Estimated by a model fitted to DFT

A H–Te defect pair (H_i–Te_O) in monoclinic hafnia was studied in ML-HSE06 hybrid DFT (remark: shallow levels aren't counted), where its (3+/5+) thermodynamic transition level above the valence band edge equals 1.05 eV.
A vacancy–In defect pair (V_B–In_B) in h-boron nitride was studied in ML-HSE06 hybrid DFT (remark: shallow levels aren't counted), where its (3-/2-) thermodynamic transition level above the valence band edge equals 4.97 eV.
Within ML-predicted HSE06 hybrid DFT, a Be–Ca defect pair (Be_i–Ca_Zr) in monoclinic zirconium dioxide in P2_1/c (remark: shallow levels aren't counted) is found to have a (2-/0) thermodynamic transition level above the valence band edge of 4.75 eV.
Within ML-HSE06 hybrid DFT, a Ni–Ga defect pair (Ni_Al–Ga_Al) in alpha-aluminum oxide in R-3c (remark: shallow levels aren't counted) is found to have a (1+/2+) thermodynamic transition level above the valence band edge of 0.17 eV.
Within surrogate HSE06 hybrid DFT, a P–O defect pair (P_Ga–O_N) in wurtzite gallium nitride (remark: shallow levels aren't counted) is found to have a (1+/3+) thermodynamic transition level above the valence band edge of 1.81 eV.
Within ML-estimated HSE06 hybrid DFT, Sn on Al's site next to Ti on Al's site in wurtzite AlN in P63mc (remark: shallow levels aren't counted) is found to have a (2-/1-) thermodynamic transition level above the valence band edge of 5.42 eV.
Within ML-HSE06 hybrid DFT, a Li–Y defect pair (Li_i–Y_Si) in low quartz (silica) (remark: shallow levels aren't counted) is found to have a (2-/0) thermodynamic transition level above the valence band edge of 7.44 eV.
Within estimated HSE06 hybrid DFT, P on O's site next to interstitial Cl in bixbyite In2O3 in Ia-3 (remark: shallow levels aren't counted) is found to have a (4+/6+) thermodynamic transition level above the valence band edge of 1.07 eV.